| Crystal | Theory | Remark | n-type SBH [eV] |
|---|---|---|---|
| NbRu(101)/KZnF3(100) | ML-r2SCAN+rVV10 with HSE06 band edges | this method failed a lab check | 2.02 |
| Ti3AlC2(0001)/Ba2ZnSb2(010) | ML-r2SCAN+rVV10 with HSE06 band edges | this method failed a lab check | 0.05 |
| PtSi(011)/tetragonal BaTiO3(110) | ML-r2SCAN+rVV10 with HSE06 band edges | this method failed a lab check | -0.01 |
| NbAs(001)/trigonal La2O3(0001) | ML-r2SCAN+rVV10 with HSE06 band edges | this method failed a lab check | 1.22 |